Estimates, from a fitted model

# ML-estimated Young's modulus [GPa]; ML-estimated atomic volume [Å³/atom]
Ge0.15Sn0.85 (P63/mmc, #194): 58 29.3
Fe0.98Ni0.02: 200 11.79
Fm-3m Hf6V4Zr7H3: 124 18.07
SnTi (P213, #198): 135 19.84
Mn0.05V0.95Si0.99: 273 13.20
H10SiGe4C4: 25.5 12.85
Cu3Zr4CaS12: 79 20.4
Zr5Ga0.67Ge2.33: 190 19.66
Ge10H14C2Cl4O7: 22.5 14.51
NZn: 169 11.24
Ni0.64Cu0.36: 188 11.17
La0.13Ca0.87B6: 233 10.26
Si3Ni2: 180 12.89
Sm2Al2.85Ga0.15Ge2: 124 20.6
Fe0.983Ni2.007Mn0.0063Pt0.0027: 208 11.33
GdNaCl4: 29.0 25.2
hafnium monoxide: 314 12.10
TbB2Ru2C: 217 12.13
CaCo4Ge8: 172 15.34
Re0.7Fe0.3: 392 13.63
ZrC0.8703N0.0967: 406 13.12
SmTeP2: 89 23.7
TiAlFe3: 218 12.69
IrHfSb: 196 20.3